Rough figures, taken from calculations and perturbed at random.

For a nearest-neighbor V_Si–Li_i pair in c-Si (remark: the atom fills the vacancy), the transition level below conduction band (+1/0) expected from approximate DFT-HSE06 is about 0.88 eV.
Approximate PBE0 transition level below conduction band (-1/-2) for Si on Al's site next to Ti on Al's site in wurtzite AlN (P63mc) (remark: at or just beyond a band edge in HSE06): -0.12 eV.
In this work, the transition level below conduction band (+1/0) for a nearest-neighbor Ga_Si–C_i pair in diamond cubic Si (remark: the host may rearrange around Ga_Si–C_i(+1)) at the approximate DFT-HSE06 level is 1.27 eV.
Based on approximate DFT-HSE06, the transition level below conduction band (+1/0) for B on Si's site next to interstitial O in 4H-SiC (P63mc) (remark: B_Si–O_i(+1) can rearrange into a lower defect; B_Si–O_i can rearrange into a lower defect) is estimated at 2.76 eV.
If you need the transition level below conduction band (-2/-3) for P on Si's site next to a vacancy of Si in 4H-SiC (P63mc) (remark: P_Si–v_Si can rearrange into a lower defect), approximate DFT-HSE06 gives about -0.2 eV.
Approximate DFT-HSE06 predicts the transition level below conduction band (-1/-2) for a nearest-neighbor Hf_Al–V_N pair in wurtzite AlN (P6_3mc, no. 186) to be about 0.36 eV.
If you need the transition level below conduction band (0/-1) for a nearest-neighbor Al_Si–B_Si pair in Hf1 O4 Si1 (I4_1/amd, no. 141) (remark: Al_Si–B_Si can rearrange into a lower defect), approximate DFT-HSE06 gives about 5.81 eV.
Turning to N on Ge's site next to Si on Ge's site in diamond-cubic Ge (Fd-3m), the approximate DFT-HSE06 transition level below conduction band (0/-1) amounts to about -0.1 eV.
With the approximate DFT-HSE06 functional, the transition level below conduction band (+2/+1) for F on O's site next to Hf on La's site in hexagonal La2O3 (P-3m1) works out to about 0.47 eV.
Within the approximate DFT-HSE06 approximation, the transition level below conduction band (+2/+1) for a nearest-neighbor Cl_C–Mg_Si pair in 4H-SiC (remark: at or just beyond a band edge in HSE06) takes the value 3.56 eV.
Question: For Ge on Y's site next to interstitial O in cubic Y2O3 (Ia-3), what is the transition level below conduction band (+2/+1) in approximate DFT-HSE06? Answer: about 5.11 eV.
Within approximate DFT-HSE06, the transition level below conduction band (0/-1) for F on O's site next to Zn on Sn's site in rutile SnO2 (P42/mnm) comes to about 1.94 eV.
The value we adopt for the approximate DFT-HSE06 transition level below conduction band (+2/+1) of the Zn_Y defect in cubic Y2O3 (Ia-3, no. 206) (remark: the host may rearrange around Zn_Y(+1); the host may rearrange around Zn_Y(+2)) is 5.39 eV.
Question: For a nearest-neighbor N_C–O_i pair in 4H-SiC, what is the transition level below conduction band (+1/-1) in approximate DFT-HSE06? Answer: about 1.52 eV.
As for Ca on Zr's site next to Ge on Zr's site in monoclinic ZrO2 (P21/c) (remark: the host may rearrange around Ca_Zr–Ge_Zr(0)), the transition level below conduction band (0/-2) with approximate DFT-HSE06 comes out at about 3.70 eV.
At the approximate DFT-HSE06 level, the transition level below conduction band (0/-1) for N on B's site next to O on N's site in h-BN (P63/mmc) is 0.93 eV.
The approximate DFT-HSE06 transition level below conduction band (-1/-2) for Be on Al's site next to Ti on Al's site in wurtzite AlN (P63mc) is -0.22 eV.
